Learned estimates of DFT results

crystal & space group & theory & remark & top zone-centre optical mode [cm⁻¹] \\
\hline
BaLa2RhO6 & P2_1/c & ML-r2SCAN & without LO-TO splitting & 622 \\
CaMn6SiO12 & I41/acd & ML-r2SCAN+U & without LO-TO splitting & 854 \\